Estimated by a model fitted to DFT

monoclinic LaNbO4(110) with a fcc Cu(100) overlayer; ML-r2SCAN+rVV10 (remark: this method failed a lab check: work of separation); work of interfacial separation: 0.88 J m-2
hexagonal SrAgP(0001) with an α-Al(110) overlayer; ML-r2SCAN+rVV10 (remark: this method failed a lab check: work of separation); work of interfacial separation: 1.5 J m-2
trigonal Ni2In3(0001) with a B2 ThTe(110) overlayer; ML-r2SCAN+rVV10; work of interfacial separation: 1.73 J m-2
hexagonal Nb3Se4(10-10) with a NaCl-type LaBi(100) overlayer; ML-r2SCAN+rVV10; work of interfacial separation: 1.12 J m-2